Estimates, from a fitted model

# ML-estimated atomic volume [Å³]; ML-estimated bulk modulus K [GPa]; ML-estimated Debye temperature [K]
As<sub>2</sub>CH<sub>8</sub>MnO<sub>5</sub>P<sub>2</sub> is 11.68, 22.8, 283
orthorhombic PrCuH<sub>3</sub>SO<sub>7</sub> (Pnma) is 10.73, 56, 372
RbPrPdS3 is 25.5, 40.2, 231
SeAsF<sub>5</sub> is 16.73, 13.0, 186
Na<sub>2</sub>SrH<sub>6</sub>C<sub>2</sub>O<sub>9</sub> is 10.32, 36.3, 389
cubic KInRh<sub>4</sub>O<sub>8</sub> (F-43m) is 12.05, 161, 367
SrH2Ge2O4 is 14.38, 31.8, 307
NdOs<sub>2</sub> is 18.66, 186, 203
Al<sub>10</sub>Ag<sub>10</sub>Sn<sub>2</sub>PbAu<sub>2</sub> is 18.29, 87, 229
Cs<sub>2</sub>Ca<sub>1.8</sub>Zn<sub>1.2</sub>S<sub>4</sub>O<sub>16</sub> is 15.48, 34.8, 322
BH<sub>4</sub>C<sub>6</sub>SeS<sub>0.1</sub>N<sub>2</sub>Cl<sub>2.9</sub> is 14.14, 11.4, 227
C<sub>4</sub>H<sub>2</sub>As<sub>2</sub>SI<sub>4</sub> is 24.4, 10.5, 141
Rb<sub>2</sub>LaGaSi<sub>4</sub>O<sub>12</sub> is 15.23, 68, 432
Ho2IrC2 is 15.84, 151, 307
WP<sub>3</sub>O<sub>9</sub>F<sub>3</sub> is 14.18, 17.3, 280
CsInSe3O8 is 17.14, 26.3, 230
RhAs<sub>2.96</sub>P<sub>0.04</sub> is 18.81, 140, 364
Zr<sub>8</sub>Al<sub>4</sub>H<sub>11</sub> is 11.76, 114, 537
BH<sub>6</sub>Ta<sub>6</sub>SnO<sub>2</sub> is 10.53, 158, 332
Sc<sub>6</sub>RhSb<sub>2</sub> is 21.9, 77, 291
Ba<sub>8</sub>Ni<sub>7</sub>O<sub>21</sub> is 13.68, 105, 336
Ga<sub>7</sub>H<sub>6</sub>SeCl<sub>3</sub> is 18.83, 19.2, 208
Sr<sub>2</sub>LuFeO<sub>5</sub> is 14.26, 119, 398
K<sub>2</sub>Sr<sub>2</sub>NiGa<sub>6</sub> is 26.3, 33.4, 230
K2TiFeAs3O12 is 14.57, 55, 379
Na<sub>3</sub>Si<sub>3</sub>SnO<sub>9</sub>Cl is 14.51, 60, 442
Cr3Fe2Br13 is 26.9, 14.8, 158
PdBrF is 19.71, 32.4, 178
Li<sub>2</sub>PdO is 10.70, 86, 403
Li<sub>6</sub>YbGa<sub>3</sub>O<sub>9</sub> is 10.51, 97, 525
RbDySe2 is 30.2, 39.8, 220
trigonal SrSc<sub>2</sub>C<sub>2</sub> (P-3m1) is 17.72, 79, 424